Using NdPr<sub>2</sub> (P-3m1, #164)? Its ML-estimated out-of-plane lattice constant is 6.15 angstroms.

Using Fe1.3Cr0.7O3 (R-3c)? Its ML-estimated out-of-plane lattice constant is 14.44 angstroms.

Using La<sub>0.37</sub>Pb<sub>0.63</sub>MnO<sub>3</sub> (R-3c, #167)? Its ML-estimated out-of-plane lattice constant is 10.83 angstroms.

Using Zr<sub>3</sub>Co<sub>3</sub>AgF<sub>20</sub> (P6<sub>3</sub>/m, #176)? Its ML-estimated out-of-plane lattice constant is 15.90 angstroms.